## Ag$_{3}$HS$_{2}$ (R$\bar{3}$m)
ML-r2SCAN and r2SCAN+rVV10 results
static dielectric constant: 8.4

## Mn$_{2}$VSn$_{3}$F$_{12}$ (P2$_{1}$/c)
ML-PBEsol+U results
static dielectric constant: 14.5

## chromium dinitride (P4$_{2}$/n)
ML-r2SCAN results
static dielectric constant: 16.0

## Ba$_{2}$CaSi$_{4}$Ga$_{2}$O$_{14}$ (I$\bar{4}$2m)
ML-r2SCAN results
static dielectric constant: 8.3